Surrogate-model predictions

Task: estimate the estimated r²SCAN+rVV10 result for InP(100) covered by Ba3TiS5(001).
Answer: ideal work of separation 1.3 J/m²

Q: What does estimated r²SCAN+rVV10 give for CsF(100) covered by NdS2(010)?
A: The ideal work of separation is 0.6 J/m².

Task: estimate the estimated r²SCAN+rVV10 result for Pm-3m FeNi3(110) on Pm-3m TmAu(111).
Answer: ideal work of separation 3.3 J/m²

Task: estimate the estimated r²SCAN+rVV10 result for Fm-3m NiSi2(110) on Pm-3m Cu3Au(110).
Answer: ideal work of separation 2.9 J/m²